Rough figures, taken from calculations and perturbed at random

Zr substituting for Al paired with Mg at a site normally held by Al at nearest-neighbour distance in wurtzite AlN was studied in approximate HSE06, where its binding energy (positive if they attract) (between neutral defects) equals 3.91 eV.
Y replacing an Al atom paired with Zr at an Al site in alpha-Al2O3 in R-3c was studied in approximate HSE06, where its binding energy associated with Y_Al(0) + Zr_Al(-1) → Y_Al–Zr_Al(-1) equals 0.4 eV.